Surrogate-model predictions

ML-hybrid DFT (HSE06) gives the (P_{O} + N_{i}) complex in baddeleyite (zirconium oxide) an E_bind (> 0 is attractive) for (P_{O}-N_{i}) (q = +6) from P_{O} (q = +5) + N_{i} (q = +1) of 1.42 eV.
estimated hybrid DFT (HSE06) gives the (Re_{Ge} + Sn_{Ge}) complex in germanium-I an E_bind (> 0 is attractive) for neutral pair from neutral constituents of 0.09 eV.
ML-hybrid DFT (HSE06) gives the (Mo_{Hf} + Si_{Hf}) complex in hafnium dioxide (HfO2) (space group Pca21) an E_bind (> 0 is attractive) for Fermi level at the host's own trapped hole's level of 0.27 eV.
ML-predicted hybrid DFT (HSE06) gives C on S's site next to Zr on W's site in 2H-WS2 (space group P63/mmc) an E_bind (> 0 is attractive) for neutral pair from neutral constituents of 0.53 eV.
ML-estimated hybrid DFT (HSE06) predicts that the (Si_{Cu} + Si_{Cu}) complex in cuprite dicopper oxide has an E_bind (> 0 is attractive) for neutral pair from neutral constituents of 0.72 eV.
ML-hybrid DFT (HSE06) gives the (B_{C} + Vac_{C}) complex in carbon (C) (space group Fd-3m) an E_bind (> 0 is attractive) for neutral pair from neutral constituents of 3.88 eV.
ML-estimated hybrid DFT (HSE06) gives the (Sn_{Si} + Vac_{Si}) complex in low quartz (silicon dioxide) an E_bind (> 0 is attractive) for (Sn_{Si}-Vac_{Si}) (q = 0) from Sn_{Si} (q = 0) + Vac_{Si} (q = 0) of 1.53 eV.
ML-estimated hybrid DFT (HSE06) gives the (Ta_{Hf} + N_{i}) complex in hafnium zirconate (HfZrO4) (space group Pc) (an ordered alloy) an E_bind (> 0 is attractive) for (Ta_{Hf}-N_{i}) (q = +2) from Ta_{Hf} (q = +1) + N_{i} (q = +1) of 0.01 eV.